Neural-network predictions for possibly hypothetical materials (not simulated directly):

Compound & Symmetry & System & Method & Remark & Formation energy with the Fermi level at midgap [eV] \\
\hline
Rb$_{2}$Cu$_{2}$ThSe$_{4}$ & C2/m & antisite Cu on the Rb sublattice, under the most favorable growth conditions for the defect & ML-r2SCAN+rVV10 with HSE06 band edges & further charges may be stable & 1.20 \\